* NaAcP2S6 in P-1, at 300 K: ML-r2SCAN CV 1.5 MJ/(m³ K)
* ZnMoN2 in P63mc, at a temperature of 300 K: ML-r2SCAN CV 2.9 MJ/(m³ K)
* Ca2MnMoO6 in P21/c, at a temperature of 300 K: ML-r²SCAN+U CV 2.8 MJ/(m³ K)
* CsRbZnSn in P21/m, at a temperature of 300 K: ML-r2SCAN CV 1.0 MJ/(m³ K)